Calculated results with some random noise added

Within approximate HSE06, a complex of substitutional fluorine on the oxygen sublattice and tin in place of one hafnium atom in baddeleyite-type HfO2 is found to have a neutral complex dissociation energy of 1.73 eV.